Formula, Symmetry, Functional, Remark, Result
Ir6CuBeGa4 (1 0 3), P4mm, an ML model of the study of adsorption in HSE06+D4 (starting from r2SCAN's structures), -, HSE06-D4 Ead of S -2.29 eV
"non-crystalline hafnium barium lanthanum oxide (Ba/(Hf+Ba+La) = 0.4, La/(Hf+Ba+La) = 0.15)", -, ML-r2SCAN with HSE06's shift, a learned potential made the glass; this method failed a lab check, predicted Tauc optical gap 5.16 eV
CdBe3Te4, P63mc, ML-r2SCAN+rVV10, -, predicted VBM–CBM gap 2.23 eV
orthorhombic Co2Si(100) on monoclinic ZrSe3(001), -, ML-r2SCAN+rVV10 with HSE06 band edges, this method failed a lab check, n-type Schottky barrier 0.11 eV